Machine-learning estimates for materials that may not exist (not calculations)

At the ML-r2SCAN+rVV10 level, triclinic Rb₄Sr₃InI₁₀ (P1̄) shows a formation energy with SOC of -1.68 eV per atom.
According to ML-r2SCAN+U, hexagonal Fe₂Mo₃S₈ (P6₃mc) has a largest local moment of 3.49 μB.